Neural-network predictions for materials that may not exist:

## BaHBr (101)/MgCl2 (0001) interface
ML-r²SCAN+rVV10 with HSE06 band edges results
valence offset (film less substrate): 3.15 eV

## amorphous Te0.48As0.37Se0.15
ML-r²SCAN+D3 results
remark: a learned potential made the glass
estimated gap without tail states: 1.09 eV

## SiNi21Sn7Pd3 (P63/mmc)
ML-DFT-r2SCAN results
phonon-limited resistivity at 300 K: 28.0 μΩ cm

## RhPd2Pt2 (C2/m)
ML-DFT-r2SCAN results
energy of formation: 0.00 eV/atom